Properties predicted by machine learning for possibly hypothetical materials (not calculations):

[ML-r2SCAN+rVV10 with HSE06 band edges] Ca2AuSb (space group Fm-3m), Si incorporated on the Sb sublattice (remark: further charges may be stable): transition level ε(-/0) measured down from the CBM = 0.33 eV
[ML-r2SCAN+rVV10 with HSE06 band edges] AgHg2TlSe4 (space group Cm), Ag vacancy defect (remark: further charges may be stable): transition level ε(-/0) measured down from the CBM = 0.09 eV
[ML-r2SCAN+rVV10 with HSE06 band edges] gallium monoselenide (space group R3m), Br incorporated on the Se sublattice (remark: further charges may be stable): transition level ε(-/0) measured down from the CBM = 0.53 eV
[ML-r2SCAN+rVV10 with HSE06 band edges] kesterite Ag2ZnSnTe4, Li incorporated on the Zn sublattice (remark: further charges may be stable): transition level ε(-/0) measured down from the CBM = 0.86 eV
[ML-DFT-HSE06] Ca2TiO4 (space group Pnma), vanadium incorporated on the Ti sublattice (remark: further charges may be stable): transition level ε(-/0) measured down from the CBM = 1.06 eV
[ML-r2SCAN+rVV10 with HSE06 band edges] BaCa5Te6 (space group C2/m), K incorporated on the Ba sublattice (remark: further charges may be stable): transition level ε(-/0) measured down from the CBM = 2.22 eV
[ML-DD-RSH-CAM] sodium monophosphide (space group P212121), Si incorporated on the P sublattice (remark: further charges may be stable): transition level ε(-/0) measured down from the CBM = 0.98 eV
[ML-r2SCAN+rVV10 with HSE06 band edges] ZnBe2Se3 (space group Imm2), F on Se's site (remark: further charges may be stable): transition level ε(-/0) measured down from the CBM = 1.38 eV
[ML-r2SCAN+rVV10 with HSE06 band edges] GdIBr (space group P63mc), O incorporated on the Br sublattice (remark: further charges may be stable): transition level ε(-/0) measured down from the CBM = 0.82 eV
[ML-DFT-HSE06] Mg2ZnS3 (space group Cc), Co incorporated on the Mg sublattice (remark: further charges may be stable): transition level ε(-/0) measured down from the CBM = 0.57 eV
[ML-DFT-HSE06] Cd4Te3S (space group Pmm2), Li incorporated on the Cd sublattice (remark: further charges may be stable): transition level ε(-/0) measured down from the CBM = 1.31 eV
[ML-DFT-HSE06] Sc2Te3 (space group Fddd), Mg on Sc's site (remark: further charges may be stable): transition level ε(-/0) measured down from the CBM = 0.63 eV
[ML-r2SCAN with HSE06 band edges] CaMgGe (space group Pnma), Li incorporated on the Ca sublattice (remark: further charges may be stable): transition level ε(-/0) measured down from the CBM = 0.27 eV
[ML-DFT-HSE06] AgAl3Te2Se2 (space group P-4m2), Mg on Al's site (remark: further charges may be stable): transition level ε(-/0) measured down from the CBM = 1.76 eV
[ML-r2SCAN with HSE06 band edges] Hf7ZrO16 (space group P-1), Fe on Hf's site (remark: further charges may be stable): transition level ε(-/0) measured down from the CBM = 4.54 eV
[ML-DFT-HSE06] baria (space group Fm-3m), Co incorporated on the Ba sublattice (remark: further charges may be stable): transition level ε(-/0) measured down from the CBM = 0.92 eV
[ML-r2SCAN with HSE06 band edges] Sr2InNbO6 (space group P21/c), N incorporated on the O sublattice (remark: further charges may be stable): transition level ε(-/0) measured down from the CBM = 3.39 eV
[ML-DFT-HSE06] CdZn3Te4 (space group Pmn21), Li incorporated on the Zn sublattice (remark: further charges may be stable): transition level ε(-/0) measured down from the CBM = 2.07 eV
[ML-r2SCAN+rVV10 with HSE06 band edges] AgCuBeSnTe4 (space group I-4), Cu-on-Be antisite defect (remark: further charges may be stable): transition level ε(-/0) measured down from the CBM = 0.53 eV
[ML-DFT-HSE06] Ca2N2Ni (space group P-3m1), N-on-Ni antisite defect (remark: further charges may be stable): transition level ε(-/0) measured down from the CBM = 0.52 eV
[ML-DD-RSH-CAM] Cu2CdGe3S8 (space group C2), Al incorporated on the Ge sublattice (remark: further charges may be stable): transition level ε(-/0) measured down from the CBM = 2.01 eV
[ML-r2SCAN with HSE06 band edges] CuAg2InS4 (space group I-42m), Cu vacancy defect (remark: further charges may be stable): transition level ε(-/0) measured down from the CBM = 0.76 eV
[ML-r2SCAN with HSE06 band edges] Na4UO5 (space group I4/m), U vacancy defect (remark: further charges may be stable): transition level ε(-/0) measured down from the CBM = 2.12 eV
[ML-DFT-HSE06] chalcopyrite BeGeP2, Ni incorporated on the Ge sublattice (remark: further charges may be stable): transition level ε(-/0) measured down from the CBM = 1.08 eV